ML-r²SCAN gives Mn$_2$PbPd$_5$ (space group C2/m) an elastic stiffness constant C$_{11}$ of 201 GPa.

ML-r²SCAN predicts that CN$_7$Sr$_4$Ti$_4$ (space group Imm2) has an elastic stiffness constant C$_{11}$ of 202 GPa.

ML-r²SCAN gives LaPd$_6$Si$_3$ (space group P2$_1$/c) an elastic stiffness constant C$_{11}$ of 201 GPa.

ML-r²SCAN gives AlGe$_8$Li$_5$Si$_3$ (space group C2/m) an elastic stiffness constant C$_{11}$ of 124 GPa.

ML-r²SCAN gives MgCuZn11 (space group R-3m) an elastic stiffness constant C$_{11}$ of 142 GPa.

ML-r²SCAN gives AgIrMnO$_6$ (space group P$\bar{3}$1c) an elastic stiffness constant C$_{11}$ of 237 GPa.

ML-r²SCAN predicts that C$_2$DyO$_6$Rb (space group C2/c) has an elastic stiffness constant C$_{11}$ of 117 GPa.

ML-r²SCAN predicts that MgNbPt$_6$ (space group P4/mmm) has an elastic stiffness constant C$_{11}$ of 342 GPa.

ML-r²SCAN gives Ag$_2$La$_3$Mn (space group P4/mmm) an elastic stiffness constant C$_{11}$ of 68 GPa.

ML-r²SCAN gives Ag$_5$Pb$_6$Zn$_2$Zr$_5$ (space group P4/mmm) an elastic stiffness constant C$_{11}$ of 142 GPa.

ML-r²SCAN gives AlBaBiMgPt (space group R3) an elastic stiffness constant C$_{11}$ of 90 GPa.

ML-r²SCAN gives HfMg$_7$OsW$_3$ (space group P$\bar{1}$) an elastic stiffness constant C$_{11}$ of 180 GPa.

ML-r²SCAN gives Ca$_3$Ge$_5$Lu$_2$ (space group Pnma) an elastic stiffness constant C$_{11}$ of 119 GPa.

ML-r²SCAN predicts that BiNi$_2$NpO$_6$ (space group R3) has an elastic stiffness constant C$_{11}$ of 219 GPa.

ML-r2SCAN+rVV10 predicts that Br$_3$H$_4$NRe$_5$ (space group C2/m) has an elastic stiffness constant C$_{11}$ of 67 GPa.

ML-r²SCAN predicts that Ca$_4$InNbO$_8$ (space group Cmmm) has an elastic stiffness constant C$_{11}$ of 222 GPa.

ML-r2SCAN+rVV10 predicts that BiTe$_3$ (space group Cmcm) has an elastic stiffness constant C$_{11}$ of 73 GPa.

ML-r²SCAN gives As$_5$B$_4$La (space group Immm) an elastic stiffness constant C$_{11}$ of 216 GPa.

ML-r²SCAN gives Pt$_2$RhS$_{20}$Ti$_2$V$_8$ (space group P6$_3$/mmc) an elastic stiffness constant C$_{11}$ of 155 GPa.

ML-r²SCAN predicts that BiLaO$_4$Zn (space group Pc) has an elastic stiffness constant C$_{11}$ of 139 GPa.

ML-r2SCAN+rVV10 predicts that Ag$_2$BaS$_4$Si (space group I222) has an elastic stiffness constant C$_{11}$ of 89 GPa.

ML-r²SCAN predicts that AuCaMn$_6$ (space group P4/mmm) has an elastic stiffness constant C$_{11}$ of 115 GPa.

ML-r²SCAN predicts that ClDyO$_4$W (space group C2/m) has an elastic stiffness constant C$_{11}$ of 136 GPa.

ML-r²SCAN predicts that Ba$_2$PdSiZr (space group P4/nmm) has an elastic stiffness constant C$_{11}$ of 69 GPa.